Compound, Space group, Theory, ωp [eV]
Hf6Sc7U6S22, I2_12_12_1, ML-DFT-r2SCAN, 1.62
AlCoBi4, I4/mcm, ML-DFT-r2SCAN, 3.04
Y2Mg7AlZn37Ni7, P1, ML-DFT-r2SCAN, 3.58
Ag5MnS6, C2/m, ML-r2SCAN+rVV10, 2.80
La2IrPd4Au3, P4/mmm, ML-DFT-r2SCAN, 3.13
Eu4PdCu, P2/m, ML-r2SCAN+rVV10, 2.01
Y4Ru3Zn, P4/mmm, ML-DFT-r2SCAN, 4.75
Hf2Pd3Au2, P-1, ML-DFT-r2SCAN, 3.62